In place of calculations or measurements, all entries below give a machine-learned model's estimate of what the named method would yield. Some random noise has been added.

With surrogate r2SCAN, the relaxed work of separation (cost per unit area of detaching the film, with the impurity on the more favourable face) for TiAl(101) in contact with olivine-type BeAl2O4(101) across an interface containing C at 0.31 monolayer coverage (remark: not checked against measurements) is about 1.6 J m-2.
Estimated work of separation after relaxation for an overlayer of Ag(111) on Co2Si-type Ni2Si(210) with N at a dose of 2.4e14 cm^-2 at the buried interface (remark: this method has passed no lab check, and failed one on pairs that react) (surrogate r²SCAN+rVV10): about 2.0 J m-2.
Evaluating the relaxed separation work (lower of the values for leaving the impurity on the film or on the substrate) for the interface between Ni(001) and HfO2(-111) (baddeleyite type) containing an amount of H equivalent to 0.36 ML (remark: not checked against measurements) with surrogate r2SCAN gives about 0.83 J m-2.
Estimated work of separation (relaxed separated slabs minus the joined interface, per unit area, with the impurity on its preferred side) for Cu(111) bonded to HfO2(111) (baddeleyite type) with 10.3 atoms of B per square nanometre in between (remark: this method failed a lab check: a work of adhesion's change between two substrates) (surrogate r²SCAN+rVV10): about 0.9 J m-2.
The table lists the surrogate r2SCAN relaxed film-substrate work of separation for Ir(111) bonded to ilmenite-type ZnTiO3(0001) with O impurities at 9.0e14 cm⁻² in between (remark: not checked against measurements) as 0.2 J m-2.
Here the work of separation (relaxed, with the impurity staying on whichever surface gives the lower energy) for the TiN(001)/caesium chloride-type RuSi(110) boundary decorated with 10.2 S atoms per square nanometre (remark: this method has passed no lab check, and failed one on pairs that react) is given by surrogate r²SCAN+rVV10 as about 1.2 J m-2.
For reference, the surrogate r²SCAN+rVV10 relaxed separation energy per unit area for an overlayer of Ru(0001) on fluorite-type CaF2(111) with H at a dose of 1.3e15 cm^-2 at the buried interface (remark: this method failed a lab check: a work of adhesion's change between two substrates) is about 0.47 J m-2.
With the surrogate r²SCAN+rVV10 functional, the film-substrate work of separation (including relaxation, with the impurity remaining on the surface where it is more stable) for TiAl(101) in contact with anti-CdI2-type Ta2C(01-12) across an interface containing 8.8e14 N atoms per square centimetre (remark: this method has passed no lab check, and failed one on pairs that react) works out to 3.0 J m-2.
The entry for a film of Sn(100) on litharge-type SnO(001) with 1.2e15 Si atoms per square centimetre at the interface (remark: not checked against measurements) records the surrogate r2SCAN relaxed work of separation (cost per unit area of detaching the film, with the impurity on the more favourable face) as 0.4 J m-2.
The impurity-modified work of separation that surrogate r²SCAN+rVV10 assigns to Cr(110) deposited over an amount of Ti equivalent to 0.81 ML on N-terminated antiperovskite-type Ti3AlN(001) (remark: this method has passed no lab check, and failed one on pairs that react) is 2.87 J m-2.
With the surrogate r2SCAN functional, the relaxed work of separation (impurity left on the energetically preferred surface) for Ba(110) on Zr-terminated aluminium diboride-type ZrB2(0001) with 4.8 B atoms per square nanometre where the two meet (remark: not checked against measurements) works out to 2.16 J m-2.
